All values below are estimates from a machine-learned model of what the named method would give, not calculations or measurements. Some random noise has been added.

The entry for Re_B–Va_N in h-BN (#194) records the ML-HSE06 hybrid DFT Eb for neutral pair from neutral constituents (energy released on pairing) as 3.99 eV.
For the Se_N-Sc_i complex in hexagonal BN, ML-HSE06 hybrid DFT gives the binding energy of the complex (positive means attraction) for neutral defects as about 0.4 eV.
Applied to a defect pair of an interstitial Ag atom and a Cr atom occupying an Al lattice site (Ag_i–Cr_Al) in B3 aluminium arsenide, ML-HSE06 hybrid DFT gives the E_bind (neutral defects, positive means attraction) as about 0.4 eV.
ML-HSE06 hybrid DFT predicts the Eb (positive if bound) for neutral pair from neutral constituents for manganese in an interstitial position paired with vanadium in an interstitial position in monoclinic HfO2 (P21/c, #14) to be 0.71 eV.
For the pair binding energy (neutral pair from neutral constituents, energy cost of separating the pair) of the (Mo_Si–La_Si) defect complex in zircon-type HfSiO4, ML-HSE06 hybrid DFT yields 2.9 eV.
With exchange and correlation described by ML-HSE06 hybrid DFT, the binding energy Eb (> 0 is attractive) for neutral defects for Clᵢ–Pdᵢ in AlN is 3.68 eV.
The value we adopt for the ML-HSE06 hybrid DFT complex binding energy (positive if bound) for neutral defects of O in an interstitial position paired with a substitutional C impurity at the P site (O_i–C_P) in zinc-blende gallium monophosphide is 0.7 eV.
The short answer is that the ML-HSE06 hybrid DFT binding energy of the complex (energy released on pairing) for neutral pair from neutral constituents for the barium-tungsten pair (Ba_Ga–W_Ga) in zinc-blende GaP (F4̄3m, cubic) is about 0.9 eV.
Question: For niobium at an interstitial site complexed with a nitrogen vacancy (Nb_i–V_N) in sinoite (disilicon dinitride oxide), what is the binding energy for neutral pair from neutral constituents (energy cost of separating the pair) in ML-HSE06 hybrid DFT? Answer: 4.1 eV.
ML-HSE06 hybrid DFT puts the binding energy (positive if they attract) (between neutral defects) for an Au interstitial defect adjacent to In on the Ge site in rutile GeO2 (P42/mnm, #136) at 1.4 eV.
This section concerns Zn substituting for Mo immediately neighbouring an adsorbed C atom in monolayer MoS2, whose binding energy (neutral pair relative to its separate neutral parts, positive if bound) in ML-HSE06 hybrid DFT is 2.0 eV.
According to ML-HSE06 hybrid DFT, the association energy (neutral pair from neutral constituents, energy cost of separating the pair) for a complex of arsenic-site bromine and boron-site silver in zinc-blende boron arsenide equals 2.47 eV.
For reference, the ML-HSE06 hybrid DFT binding energy (positive if they attract) (between neutral defects) for a defect pair of Ge substituting for Si and a Sc interstitial (Ge(Si)–Scᵢ) in 3C-silicon carbide is 0.90 eV.
Method: ML-HSE06 hybrid DFT; property: pairing energy (neutral pair from neutral constituents, isolated defects minus complex); structure: P on O's site next to interstitial Hf in α-quartz SiO2 (P3221); value: 5.2 eV.
The ML-HSE06 hybrid DFT number for the pairing energy (positive = bound) for neutral pair from neutral constituents of an As_O-P_O pair in MgO (magnesium oxide) is 1.3 eV.
System: the F–vacancy complex (F_O–V_Ti) in anatase TiO2 (I41/amd); functional: ML-HSE06 hybrid DFT; E_b for neutral pair from neutral constituents (positive means attraction): 3.6 eV.
